compound & space group & case & theory & remark & result \\
\hline
PbBF$_4$·H$_2$O & Pnna & - & ML-r²SCAN & - & conduction-band effective mass 1.45 mₑ \\
Ni2Pt3Br4F6 & Pnma & (101) surface & ML-r²SCAN+rVV10 & - & surface energy σ 0.37 J m-2 \\
Fd-3m ZrMo2(110) on P-43m Cu3TaSe4(110) & - & - & ML-r²SCAN+rVV10 with HSE06 band edges & this method failed a lab check & Schottky barrier height for electrons 0.95 eV \\
NiSi$_2$(111)–1L SnSe$_2$ interface & - & - & ML-r²SCAN+rVV10 with HSE06 band edges & this method failed a lab check & Schottky barrier height for electrons 0.02 eV \\
Rh3Ir on amorphous HfO2 & - & - & ML-r²SCAN & a learned potential made the glass & W$_{sep}$ (unrelaxed) 1.74 J m-2 \\
KSc2TaS3O3 & I4/mcm & - & ML-r²SCAN & - & ε$_{inf}$ 5.36 \\
Mg5PdIn4 & P4/mmm & - & ML-r²SCAN & - & plasma energy ħω_p 7.91 eV \\
ordered NiP$_{0.5}$As$_{0.5}$ & Pbca & - & ML-r²SCAN & - & plasma energy ħω_p 3.28 eV \\
amorphous As46Al39La15 oxide & - & - & ML-HSE & a learned potential made the glass & predicted bandgap with tail states 5.01 eV \\
Gd$_3$ScO$_6$ & Ia-3 & - & ML-r²SCAN & - & formation enthalpy -3.73 eV/atom \\
Zr$_2$Ti$_2$C$_3$S$_2$ & Cmc2$_1$ & - & ML-r²SCAN & - & bulk modulus K 159 GPa \\
monoclinic Al$_2$O$_3$(100)/orthorhombic Hf$_3$AlN(010) interface & - & - & ML-r²SCAN+rVV10 & this method failed a lab check & ideal work of separation 1.75 J m-2 \\